Surrogate-model predictions

| Compound | Space group | System | Functional | Remark | (+/2+) CTL above the VBM [eV] |
|---|---|---|---|---|---|
| HfZrO4 | Pc | B on Zr's site next to La on Hf's site, an ordered alloy | ML-estimated HSE06 | shallow levels aren't counted | 0.54 |